crystal; method; Gibbs free energy of grain boundary segregation [eV]
K solute in Rh at 800 K; ML-r2SCAN; -1.70
C in Rh at 500 K; ML-r2SCAN; -0.77